Estimated by a model fitted to DFT

## bulk 2H-WSe2, Ga on Se's site next to Mo on W's site
ML-predicted HSE06 results
binding energy in the neutral charge state: 0.11 eV

## silicon, N on Si's site next to Ru on Si's site
ML-estimated HSE06 results
binding energy (positive if they attract) (N_Si(0) + Ru_Si(+1) → N_Si–Ru_Si(+1)): 2.08 eV

## hexagonal GaN, single Si atom replacing Ga paired with Be at an interstitial site at nearest-neighbour distance
ML-HSE06 results
binding energy (Fermi level at mid-gap): -0.97 eV

## 4H-SiC (P63mc), substitutional C on the Si sublattice next to a Ti atom occupying a Si site
estimated HSE06 results
binding energy evaluated at the conduction band's bottom: 0.26 eV

## monoclinic HfO2, Li at a site normally held by Hf adjacent to the Ca-on-Hf substitution
surrogate HSE06 results
binding energy (positive if they attract) (between neutral defects): 1.25 eV

## wurtzite AlN, Ga at a site normally held by Al next to As at a site normally held by N
estimated HSE06 results
binding energy (positive if they attract) (Fermi level at the valence band's top): 0.4 eV

## ZB GaAs, Si on As's site next to interstitial Cr
ML-predicted HSE06 results
neutral binding energy: 1.57 eV

## α-Al2O3 (R-3c), yttrium replacing an aluminum atom beside selenium replacing an oxygen atom
ML-HSE06 results
reaction energy gain for Se_O(0) + Y_Al(0) → Se_O–Y_Al(0): 0.16 eV